amorphous gallium-germanium-antimony-tellurium (9 at.% Ga, 19 at.% Ge, 12 at.% Sb and 60 at.% Te); ML-HSE (remark: a learned potential made the glass); estimated gap without tail states 1.30 eV